Estimates for ideal, clean interfaces

| compound | method | remark | work of separation (WoS) [J m-2] |
|---|---|---|---|
| P21/m HfTe3(001) on Im-3m W(110) | surrogate r2SCAN+rVV10 | - | 1.77 |
| trirutile zinc antimonate (100) covered by bcc sodium(110) | surrogate r2SCAN+rVV10 | this method failed a lab check: work of separation | 2.15 |
| tetragonal cobalt distannide (101) covered by hexagonal copper(II) sulfide (0001) | surrogate r2SCAN+rVV10 | - | 1.19 |
| hexagonal Ta$_{2}$GaC(0001) covered by bcc sodium(100) | surrogate r2SCAN+rVV10 | - | 1.43 |
| wurtz-stannite AgCd$_{2}$GaS$_{4}$(100) covered by α-Pt$_{2}$Si(100) | surrogate r2SCAN+rVV10 | this method failed a lab check: work of separation | 1.26 |
| P63/mmc CrSb(0001) on R-3m CuRhO2(01-12) | surrogate r2SCAN+rVV10 | this method failed a lab check: work of separation | 2.5 |
| cubic strontium titanate (100) covered by cubic YPt$_{3}$(100) | surrogate r2SCAN+rVV10 | this method failed a lab check: work of separation | 2.81 |
| rock-salt sodium hydride (100) covered by orthorhombic silver(III) oxide (010) | surrogate r2SCAN+rVV10 | - | 2.56 |